Surrogate-model predictions

Crystal & Functional & Remark & W_sep [J m⁻²] \\
\hline
Pm-3m MgAu(100) on I4/mcm W5Si3(110) & surrogate r²SCAN+rVV10 & - & 3.06 \\
Ta (100)/monoclinic MoO₂ (100) & surrogate r²SCAN+rVV10 & - & 3.2 \\
TiAl₃ (101)/LiBr (100) & surrogate r²SCAN+rVV10 & this method failed a lab check: work of separation & 0.35 \\
P-3m1 Ta2C(0001) on P63/mmc VP(10-10) & surrogate r²SCAN+rVV10 & - & 3.99 \\
CuS₂ (100)/Nb (100) & surrogate r²SCAN+rVV10 & - & 5.15 \\
GaAs (100)/CuAlTe₂ (001) & surrogate r²SCAN+rVV10 & - & 1.55 \\
LaCd (100)/KMgH₃ (100) & surrogate r²SCAN+rVV10 & this method failed a lab check: work of separation & 0.58 \\
CoGe (110)/ScAl₃ (110) & surrogate r²SCAN+rVV10 & - & 2.98 \\
Dy (101̄0)/BaAg₂ (011) & surrogate r²SCAN+rVV10 & - & 1.43 \\
NiO (100)/CdGeAs₂ (100) & surrogate r²SCAN+rVV10 & - & 0.91 \\
YZn (111)/Bi₂Te₃ (0001) & surrogate r²SCAN+rVV10 & this method failed a lab check: work of separation & 2.22 \\
PdS (101)/Ca₃SiO (100) & surrogate r²SCAN+rVV10 & - & 2.52 \\
Sc₂C (0001)/β-Co (111) & surrogate r²SCAN+rVV10 & - & 3.58 \\
Pd₃Sn (100)/BaO (100) & surrogate r²SCAN+rVV10 & this method failed a lab check: work of separation & 1.15 \\
Cr (110)/Ti-terminated Ti₂SC (0001) (211 MAX type) & surrogate r²SCAN+rVV10 & this method has passed no lab check, and failed one on pairs that react & 4.15 \\
Cmmm Ta5B6(010) on Pm-3n V3Ge(110) & surrogate r²SCAN+rVV10 & - & 6.16 \\
PdTe (101̄1)/TiB₂ (101̄1) & surrogate r²SCAN+rVV10 & - & 2.14 \\
BaMoO₄ (101)/SrZn₂As₂ (0001) & surrogate r²SCAN+rVV10 & - & 0.58 \\
NbTe₂ (201̄)/TaNi₃ (010) & surrogate r²SCAN+rVV10 & - & 2.2 \\
Ba₂Nb₅O₉ (001)/ScAl₃ (100) & surrogate r²SCAN+rVV10 & - & 1.85 \\
MgAu (111)/Ca₂V₂O₇ (100) & surrogate r²SCAN+rVV10 & this method failed a lab check: work of separation & 1.25 \\
Ccce AuSn4(010) on Fd-3m NdPt2(111) & surrogate r²SCAN+rVV10 & - & 2.49 \\
P63/m Ti3Se4(10-10) on P42/n Nb3Si(100) & surrogate r²SCAN+rVV10 & - & 2.36 \\
Ti₂O₃ (011̄2)/Ta₂Se (001) & surrogate r²SCAN+rVV10 & - & 0.61 \\